# ML estimates

We ran ML-r²SCAN on monoclinic CsReO3S in #5 and found that its CBM effective mass is 4.9 m0.
We ran ML-r2SCAN+U on LiNiAsO4 in P2/c and found that its CBM effective mass is 0.48 m0.
When Cs2PtPo2 in P21 is calculated with ML-r2SCAN+rVV10, the CBM effective mass is 0.76 m0.
We ran ML-r2SCAN+U on orthorhombic NaCaMnO4 in #62 and found that its CBM effective mass is 4.9 m0.
When monoclinic KNaCdP2O7 in #14 is calculated with ML-r²SCAN, the CBM effective mass is 0.55 m0.
When triclinic C5H13KN2O9Re2 in #2 is calculated with ML-r2SCAN+rVV10, the CBM effective mass is 21.6 m0.
We ran ML-r²SCAN on monoclinic Cs2KMn(CO)6 in #14 and found that its CBM effective mass is 24.0 m0.
When SnSe3S4 in R3m is calculated with ML-HSE06 + spin-orbit coupling, the CBM effective mass is 0.36 m0.
When Cs2NaBiBr6 in Fm-3m is calculated with ML-r2SCAN+rVV10, the CBM effective mass is 0.54 m0.
We ran ML-r2SCAN+rVV10 on monoclinic ordered CsAgI1.5Br0.5 in #10 and found that its CBM effective mass is 0.34 m0.
We ran ML-r²SCAN on monoclinic NaLaYNb3Se2O14 in #14 and found that its CBM effective mass is 2.65 m0.
We ran ML-r²SCAN on monoclinic Zn3SeO6 in #15 and found that its CBM effective mass is 0.31 m0.
When K2NpBr6 in P-31m is calculated with ML-r2SCAN+rVV10, the CBM effective mass is 25.4 m0.
When tetragonal BaCaTa4Se3O9 in #123 is calculated with ML-r²SCAN, the CBM effective mass is 0.38 m0.
When monoclinic BaCa4Al8Zn2O19 in #11 is calculated with ML-r²SCAN, the CBM effective mass is 0.48 m0.
When tetragonal Sr2YO3F in #129 is calculated with ML-r²SCAN, the CBM effective mass is 0.52 m0.
When orthorhombic Na3(AsF6)F2 in #21 is calculated with ML-r2SCAN+rVV10, the CBM effective mass is 1.30 m0.
When triclinic C14H12F2N6O2S in #2 is calculated with ML-r2SCAN+rVV10, the CBM effective mass is 8.5 m0.
We ran ML-r2SCAN+rVV10 on Li3IBr2 in Fm-3m and found that its CBM effective mass is 0.37 m0.
We ran ML-r²SCAN on tetragonal KMgB3O6 in #107 and found that its CBM effective mass is 0.59 m0.
When monoclinic K2Rb2AlGe3As5 in #15 is calculated with ML-r2SCAN+rVV10, the CBM effective mass is 0.58 m0.
When monoclinic LiGeBO3 in #4 is calculated with ML-r²SCAN, the CBM effective mass is 1.25 m0.
We ran ML-r²SCAN on trigonal ordered K0.5Na0.5CrAgO4 in #159 and found that its CBM effective mass is 7.0 m0.
We ran ML-r2SCAN+rVV10 on triclinic TeClF3 in #2 and found that its CBM effective mass is 1.66 m0.
We ran ML-r2SCAN+rVV10 on C8H4Cu2IN5 in C2/c and found that its CBM effective mass is 5.5 m0.
We ran ML-r²SCAN on monoclinic Ag3CuCo2F9 in #12 and found that its CBM effective mass is 7.7 m0.
When monoclinic C5H5ZnN6O in #14 is calculated with ML-r2SCAN+rVV10, the CBM effective mass is 10.5 m0.
We ran ML-r2SCAN+rVV10 on monoclinic Na3YSc2Te6 in #12 and found that its CBM effective mass is 0.64 m0.
When monoclinic Mg3(AsO4)2 (magnesium orthoarsenate) in #12 is calculated with ML-r²SCAN, the CBM effective mass is 0.43 m0.
We ran ML-r2SCAN+rVV10 on triclinic CaIn2Te2Se2 in #1 and found that its CBM effective mass is 0.41 m0.
When monoclinic SrZrSi2S7 in #5 is calculated with ML-r²SCAN, the CBM effective mass is 1.59 m0.
We ran ML-r2SCAN+rVV10 on monoclinic C6H5CuN4O2S in #14 and found that its CBM effective mass is 5.6 m0.